Estimates for ideal, clean interfaces

Formula; Method; Remark; Work of separation (WoS) [J m-2]
PaAs(100) [Fm-3m]/VRh3(110) [Pm-3m] interface; ML-estimated r2SCAN+rVV10; -; 3.99
HoTl(100) [Pm-3m]/ZrN(100) [Fm-3m] interface; ML-estimated r2SCAN+rVV10; -; 2.25
TiRu(110) [Pm-3m]/HgIn(01-12) [R-3m] interface; ML-estimated r2SCAN+rVV10; -; 2.68
I4/mcm CoSn2(100) on F-43m GaN(111)A; ML-estimated r2SCAN+rVV10; this method failed a lab check: work of separation; 2.34
NbSi2(10-10) [P6_222]/LaAlO3(110) [Pm-3m] interface; ML-estimated r2SCAN+rVV10; this method failed a lab check: work of separation; 1.78
LaCu2(10-11) [P6/mmm]/NdRhO3(001) [Pnma] interface; ML-estimated r2SCAN+rVV10; this method failed a lab check: work of separation; 3.23
TiGe2(010) [Fddd]/LaP(100) [Fm-3m] interface; ML-estimated r2SCAN+rVV10; this method failed a lab check: work of separation; 1.09
LaZn5(10-10) [P6/mmm]/Pt3Te4(0001) [R-3m] interface; ML-estimated r2SCAN+rVV10; -; 1.44